Estimates for ideal, clean interfaces

We ran estimated r2SCAN+rVV10 on the Pnma MoGe2(101)/P63/mmc AuSn(10-11) interface and found that its work of separation is 1.89 J/m².